Estimated by a model fitted to DFT

According to ML-r2SCAN+rVV10, hexagonal ScB₂(112̄0) on top of cubic ScAl₃(100) has a work of separation W_sep of 3 J m-2.
At the ML-r2SCAN+rVV10 level, orthorhombic Co₂Si(101) on top of orthorhombic Ta₅B₆(010) shows a work of separation W_sep of 6.11 J m-2.
At the ML-r2SCAN+rVV10 level, cubic NbN(100) on top of cubic LaAlO₃(110) (remark: this method failed a lab check: work of separation) shows a work of separation W_sep of 1.82 J m-2.
At the ML-r2SCAN+rVV10 level, Pnma IrGe(101) on Cmc21 Bi2SiO5(110) (remark: this method failed a lab check: work of separation) shows a work of separation W_sep of 1.22 J m-2.
According to ML-r2SCAN+rVV10, cubic Pb(111) on top of orthorhombic SrRuO₃(010) has a work of separation W_sep of 1.55 J m-2.
At the ML-r2SCAN+rVV10 level, In(101) on a Pd₂Si(0001) substrate (remark: this method has passed no lab check, and failed one on pairs that react) shows a work of separation W_sep of 2.06 J m-2.
At the ML-r2SCAN+rVV10 level, monoclinic ZrTe₃(001) on top of orthorhombic FeAl₆(111) shows a work of separation W_sep of 0.78 J m-2.
At the ML-r2SCAN+rVV10 level, orthorhombic YGe₃(001) on top of TaN(101̄1) [P6̄m2] shows a work of separation W_sep of 3.13 J m-2.